Crystal	Symmetry	System	Functional	Remark	Result
cubic perovskite-structured KMgF3(110)–V(110) interface	-	-	ML-r2SCAN+rVV10 with HSE06 band edges	-	electron barrier 2.81 eV
74.3SiO2-14.3Y2O3-11.4GeO2 glass (mol%)	-	-	ML-r2SCAN+rVV10	a learned potential made the glass	Young's modulus 74 GPa
TiPd7	I4/mmm	(211) surface	ML-DFT-LDA	-	surface energy 2.13 J/m2
monolayer phosphorene on Tl(0001)	-	-	ML-r2SCAN+rVV10 with HSE06 band edges	this method failed a lab check	electron barrier 0.29 eV
Bi3O2SeSCl	I4mm	at 300 K	ML-r2SCAN meta-GGA	-	isotopically pure lattice thermal conductivity 1.81 W/(m K)
Sn11PtBa4O16	No. 6	-	ML-r2SCAN+U, with HSE06's ε∞	-	static dielectric constant 14.8
Si0.83Hf0.17O0.839N0.774 glass	-	-	ML-r2SCAN+rVV10	a learned potential made the glass	Young's modulus 149 GPa
bilayer Cu3Te2O6Br2	-	-	ML-r2SCAN+rVV10	this method failed a lab check	work of separation 0.272 J/m²
cubic SrTiO3(100) deposited on hexagonal MoTe2(0001), coincidence cell 2	-	-	ML-r2SCAN+rVV10 with HSE06 band edges	-	valence offset (film less substrate) -1.55 eV
RuLi2O3	No. 11	-	ML-r2SCAN meta-GGA	-	shear modulus 75 GPa
RuMg4Y9	No. 194	-	ML-r2SCAN meta-GGA	-	bulk modulus 44.9 GPa
La3LiGeS7	No. 173	temperature: 300	ML-r2SCAN meta-GGA	-	mean lattice thermal conductivity with one isotope of each element at 300 K by the Boltzmann equation in r2SCAN 2.45 W/(m K)